- Fr2MnBr6 (P21/c): ML-r2SCAN+U+rVV10 hole DOS mass mdh 4.2 m_0
- Ca3Zn8O3 (Immm): ML-r2SCAN ε2 at 3 eV excluding the intraband (Drude) term 8.4